Surrogate-model predictions

formula; symmetry; case; method; remark; result
SiC; P6₃mc; vacancy-assisted diffusion of substitutional In on C sites, 4H, doubly negative; ML-predicted HSE06; -; migration barrier 4.74 eV
ZrO2; P42/nmc; W migration by the interstitial mechanism, tetragonal, charge +6; ML-predicted HSE06; -; migration barrier 3.07 eV
alpha-Al2O3; R-3c; Fe on Al's site next to Hf on Al's site; surrogate HSE06; shallow levels aren't counted; (0/+1) CTL above the VBM 3.43 eV
baddeleyite-type HfO₂; -; interstitial Be adjacent to interstitial Ni; ML-HSE06; -; pairing energy for (Beᵢ-Niᵢ)⁺⁴ formed from Beᵢ⁺² + Niᵢ⁺² (positive means attraction) -0.77 eV